amorphous In₂O₃–Sc₂O₃–Al₂O₃ (73 mol% In₂O₃, 17 mol% Sc₂O₃, 10 mol% Al₂O₃); ML-r2SCAN+rVV10 (remark: a learned potential made the glass); Young's modulus of elasticity 114 GPa
InGaP (In content 75%)/GaAs heterostructure, strained to GaP (001); ML-HSE06 + spin-orbit coupling (remark: this method failed a lab check); valence band lineup (In₀.₇₅Ga₀.₂₅P measured from GaAs) -0.39 eV
Nb4ZnCu4Mo3W4 [I4mm], (001) surface; ML-DFT (r2SCAN); work function 4.17 eV
InGaN (In content 25%)/InAlN (In content 18.75%) heterostructure, strained to In₀.₁₈₇₅Ga₀.₈₁₂₅N (0001); ML-HSE06 + spin-orbit coupling (remark: this method failed a lab check); conduction band lineup (In₀.₁₈₇₅Al₀.₈₁₂₅N measured from In₀.₂₅Ga₀.₇₅N) 0.98 eV
CN(112̄0) surface [P6̄m2]; ML-RPBE; RPBE adsorption energy of CO -0.54 eV
Na₂BeSiS₄ [I4̄]; ML-HSE06+D3; E_f -1.13 eV atom⁻¹
amorphous Mo56S21Se23; ML-DFT (r2SCAN) (remark: a learned potential made the glass); static dielectric constant ε0 16.7
Ba₅Ga₆O₁₄(010) surface [P2₁/c], from the bulk band edges; ML-hybrid DFT (HSE06); ionization potential (IP) 5.71 eV
strontium dibromide(110) surface [P4₂/mnm]; ML-DFT (r2SCAN); ionization potential (IP) 7.21 eV
AgNbSiSe3 [Cc], Si on Nb's site, in the growth that favours it most; ML-r2SCAN with HSE06 band edges (remark: further charges may be stable); midgap formation energy 1.57 eV
NbO/In₂AsP (001) metal-semiconductor junction; ML-DFT (r2SCAN); γ_int -0.33 J/m²
amorphous Si₀.₇₉La₀.₁₄Al₀.₀₇O₁.₆₅N₀.₁₆; an ML model of a learned potential; density 2.95 g/cc
amorphous Y56Ga37In7 oxide; ML-r2SCAN+rVV10 (remark: a learned potential made the glass); density 5.29 g/cc
Ag₄Cu₄Ru₈OTe₁₅(012) surface [P1]; ML-DFT (r2SCAN); surface energy γ 0.51 J/m²
Sr₄AlNbO₈ [P2₁/c], Co dopant on a Nb site (Co_Nb); ML-r2SCAN with HSE06 band edges (remark: further charges may be stable); (+1/0) donor level above the valence band 0.85 eV
Mg₂Au/InGaAs₂ (110) metal-semiconductor junction; ML-r2SCAN with HSE06 band edges (remark: this method failed a lab check); Ec − EF at the interface -0.07 eV
amorphous Si₀.₆₆B₀.₂₄Al₀.₁O₁.₄₂N₀.₂₇; ML-r2SCAN+rVV10 (remark: a learned potential made the glass); Young's modulus of elasticity 76 GPa
beta-Ca₃Al₂N₄, Si dopant on an Al site (Si_Al), at the defect's most favorable μ limit; ML-r2SCAN with HSE06 band edges (remark: further charges may be stable); midgap formation energy 0.18 eV
amorphous Si55Al43Ca2 oxide; ML-r2SCAN with HSE06's shift (remark: a learned potential made the glass; this method failed a lab check); predicted Tauc bandgap Eg 6.42 eV
amorphous Si₃₁As₂₂Se₄₇ (at.%); ML-r2SCAN+rVV10 (remark: a learned potential made the glass); density 3.52 g/cc
Zn₁₀Hg₆Sb₂PbSe₂₀ [P4/mmm]; ML-DFT (r2SCAN) (remark: without LO-TO splitting); top zone-centre optical mode 233 1/cm
niobium gallium carbide [P6₃/mmc], C vacancy (Vac_C) diffusion, path: the easiest; ML-r2SCAN+rVV10 on a learned potential's paths; activation energy for migration 3.26 eV
amorphous Sb19Si9As9Ge63; ML-r2SCAN+D3 (remark: a learned potential made the glass); predicted E_gap (excl. tail states) 1.23 eV
Sc₄N₂Po₃ [Pnma], temp. 300 K; ML-r2SCAN+rVV10; lattice contribution to thermal conductivity in the isotopically pure limit 2.26 W m⁻¹ K⁻¹